Crystal; Space group; Case; Theory; Surface energy [J/m^2]
orthorhombic As7 Nb48 Sb1 Ta8; P222₁; (100) surface; ML-DFT (r2SCAN); 2.32
ZrVC2; R-3m; (0001) surface; ML-DFT (r2SCAN); 3.01
monoclinic Mn1 O6 Sc1 Sr3; C2/c; (111̄) surface; ML-r2SCAN+U; 1.10
hexagonal Hf3 Ti1; P6₃/mmc; (303̄1) surface; ML-DFT (r2SCAN); 2.06
orthorhombic Ag1 In1 Se1 Te1; I2₁2₁2₁; (110) surface; ML-DFT (r2SCAN); 0.30
rhombohedral Al4 Cu5 Ni1; R3̄m; (112̄0) surface; ML-DFT (r2SCAN); 1.42
hexagonal Bi1 Co6 Ni12 Se16 Te3; P6̄m2; (101̄1) surface; ML-DFT (r2SCAN); 0.58
Ti7N; P63/mmc; (0001) surface; ML-DFT (PBEsol); 2.29